Neural-network predictions for real and hypothetical materials (not calculations)

Ca2 N8 Si5 [Pmn2₁, orthorhombic] | ML-r2SCAN meta-GGA | valence-band hole effective mass: 2.6 m0
Ag1 S2 Se1 Sr1 Y1 [Cmcm, orthorhombic] | ML-r2SCAN meta-GGA | valence-band hole effective mass: 0.9 m0
radium oxide (RaO) [P6₃/mmc, hexagonal] | ML-r2SCAN meta-GGA | valence-band hole effective mass: 1.3 m0
KMnInF4 [P21/m] | ML-r2SCAN+rVV10 | valence-band hole effective mass: 2.0 m0
Cu1 Ga1 La2 O6 [R3̄, rhombohedral] | ML-r2SCAN meta-GGA | valence-band hole effective mass: 1.4 m0
B1 Cl1 Ge1 N2 [P2₁, monoclinic] | ML-r2SCAN+rVV10 | valence-band hole effective mass: 2.6 m0
MgAg10BiAu3S9 [Cc] | ML-r2SCAN meta-GGA | valence-band hole effective mass: 1.8 m0
Bi3 Lu1 O6 [R3̄, rhombohedral] | ML-r2SCAN meta-GGA | valence-band hole effective mass: 2.5 m0
ZnAu2F12 [C2/c] | ML-r2SCAN meta-GGA | valence-band hole effective mass: 8 m0
Al1 Ca1 La1 O6 Ti1 [I4̄m2, tetragonal] | ML-r2SCAN meta-GGA | valence-band hole effective mass: 1.8 m0
Cr1 La1 O6 Pt1 [P3̄1c, trigonal] | ML-r2SCAN meta-GGA | valence-band hole effective mass: 4 m0
tristrontium aluminate (Sr₃Al₂O₆) [R3̄m, rhombohedral] | ML-r2SCAN+rVV10 | valence-band hole effective mass: 2.0 m0
Br1 Cl1 N1 [P1̄, triclinic] | ML-r2SCAN+rVV10 | valence-band hole effective mass: 1.9 m0
Co2 Sb2 Ta1 Y1 [Pmn2₁, orthorhombic] | ML-r2SCAN meta-GGA | valence-band hole effective mass: 1.4 m0
Ga1 N6 Nb3 [Amm2, orthorhombic] | ML-r2SCAN meta-GGA | valence-band hole effective mass: 1.1 m0
CrO2 [C2/c] | ML-r2SCAN+U | valence-band hole effective mass: 2.8 m0